Output of a DFT surrogate for real and hypothetical materials (not calculations).

We ran ML-r2SCAN meta-GGA on cubic RbAg<sub>3</sub>Zn<sub>4</sub>F<sub>12</sub> (#204) and found that its ΔH<sub>f</sub> is -2.19 eV atom⁻¹.